Estimated by a model fitted to DFT

zinc-blende InP [F-43m], Ga on P's site next to Si on In's site
functional: ML-HSE06
E$_{bind}$ for Fermi energy at the conduction band edge (positive = bound): 1 eV